Surrogate-model predictions

| Formula | Theory | Remark | Work of separation [J/m²] |
|---|---|---|---|
| scandium dodecaboride (110) deposited on phosphorus(010) | ML-estimated r²SCAN+rVV10 | this method failed a lab check: work of separation | 1.78 |
| Nb3Se4(11-20) deposited on copper(110) | ML-estimated r²SCAN+rVV10 | - | 1.3 |
| bcc tungsten(100) deposited on samarium(0001) | ML-estimated r²SCAN+rVV10 | - | 3.82 |
| rhodium(III) oxide (001) deposited on indium phosphide (110) | ML-estimated r²SCAN+rVV10 | - | 1.99 |
| yttrium(0001) deposited on titanium monosilicide (210) (FeB structure) | ML-estimated r²SCAN+rVV10 | this method has passed no lab check, and failed one on pairs that react | 2.55 |
| Ca(001) on YF3(111) (β-YF3 structure) | ML-estimated r²SCAN+rVV10 | this method failed a lab check: a work of adhesion's change between two substrates | 1.01 |
| CuPd(110) deposited on ditungsten carbide (111) (ζ-Fe2N structure) | ML-estimated r²SCAN+rVV10 | this method has passed no lab check, and failed one on pairs that react | 3.66 |
| aluminum(100) deposited on strontium molybdate (001) | ML-estimated r²SCAN+rVV10 | this method failed a lab check: work of separation | 0.84 |